Surrogate-model predictions

estimated r2SCAN+rVV10 predicts that Pm-3m ScAl3(111) on Fm-3m Au(100) has a W$_{sep}$ of 3.07 J/m2.
estimated r2SCAN+rVV10 predicts that a TiSi$_{2}$ (001) (Fddd)/Ca$_{3}$BN$_{3}$ (110) (P4/mmm) stack (remark: this method failed a lab check: work of separation) has a W$_{sep}$ of 2.01 J/m2.